# Surrogate-model predictions for materials that may not exist

crystal; space group; theory; elastic modulus c44 [GPa]
Ca2Mg4FeNi2Sb3; R3m, rhombohedral; ML-r²SCAN; 36
Ba3Ca9Al5Zn7Ag4; P4mm, tetragonal; ML-r²SCAN; 20
ZrTi2N3; Fddd, orthorhombic; ML-r²SCAN; 172
Zr2Cu8Te3Se2S4; Cc, monoclinic; ML-r²SCAN; 23
Mg4Sr5In; P4/mmm, tetragonal; ML-r²SCAN; 23
Sr7Sb4O15I2; R-3m; ML-r²SCAN; 30
MgNi12Sb2Ir3; Cmmm, orthorhombic; ML-r²SCAN; 96
OsC2; Pmmn, orthorhombic; ML-r²SCAN; 208